LiNb0.33Ta0.67O3 sample notes — ML-estimated band gap should be 4.10 electron volts.

Li0.2Na0.8Br sample notes — ML-estimated band gap should be 5.63 electron volts.

EuSiS3 sample notes — ML-estimated band gap should be 2.60 electron volts.

BaCe1.6Y0.4S4 sample notes — ML-estimated band gap should be 3.16 electron volts.

Sr2ZnNi2(SO)2 sample notes — ML-estimated band gap should be 1.11 electron volts.

Hg0.1Ga0.9Sb0.8Te0.2 sample notes — ML-estimated band gap should be 0.75 electron volts.

Sr3Er2(PS4)4 sample notes — ML-estimated band gap should be 3.24 electron volts.

Cs2V0.96Ta0.04AgS4 sample notes — ML-estimated band gap should be 1.78 electron volts.

K0.2Na0.8F sample notes — ML-estimated band gap should be 11.01 electron volts.

Na0.63Eu5.37GaBi4 sample notes — ML-estimated band gap should be 0.62 electron volts.

Cu1.97Ni0.03O sample notes — ML-estimated band gap should be 1.93 electron volts.

Cd0.9432Hg0.0568Se sample notes — ML-estimated band gap should be 1.49 electron volts.

Li8In2V4NiO18 sample notes — ML-estimated band gap should be 2.76 electron volts.

BeLiPS4 [Pna21, no. 33] sample notes — ML-estimated band gap should be 3.77 electron volts.

CrSn3S1.2Te0.8O4 [P21/c] sample notes — ML-estimated band gap should be 1.54 electron volts.

In5Sn(PbTe3)4 sample notes — ML-estimated band gap should be 0.28 electron volts.